A fitted model's guesses for real and hypothetical materials (not calculations)

[ML-r²SCAN] TlRaSrYCu2O7 (Pm, #6): electron band mass = 0.82 m0
[ML-r²SCAN] BaYFeTaO6 (Pc): electron band mass = 4.2 m0
[ML-r2SCAN+rVV10] Ag2TaSbO6 (Fmmm): electron band mass = 0.38 m0
[ML-r²SCAN] Ba3AgTaO6 (P2_1/c, #14): electron band mass = 0.97 m0
[ML-r2SCAN+rVV10] K3TaTe3O (R3m, #160): electron band mass = 1.15 m0
[ML-r²SCAN] NaLi11Ag6BiSb5 (P-4m2, #115): electron band mass = 0.234 m0
[ML-r2SCAN+rVV10] Sc8Te7SeO4 (Ibam, #72): electron band mass = 0.65 m0
[ML-r2SCAN+rVV10] C24H24BN (I-42m, #121): electron band mass = 4.8 m0
[ML-r²SCAN] NaSr2Ta3O10 (P4/mmm): electron band mass = 0.45 m0
[ML-r2SCAN+rVV10] AgGaTeS (Cc, #9): electron band mass = 0.132 m0
[ML-r2SCAN+rVV10] C11H11ClNi2O4 (P2_1, #4): electron band mass = 15.8 m0
[ML-r²SCAN] AgScF5 (Immm, #71): electron band mass = 4.4 m0
[ML-r2SCAN+rVV10] NaSc3O5 (C2/m, #12): electron band mass = 1.52 m0
[ML-r²SCAN] Cu2CdSiTe2S2 (Fmm2, #42): electron band mass = 0.219 m0
[ML-r2SCAN+rVV10] BaAl4Se7 (Pc, #7): electron band mass = 0.44 m0
[ML-r2SCAN+rVV10] AgTe3I (Pmna, #53): electron band mass = 0.60 m0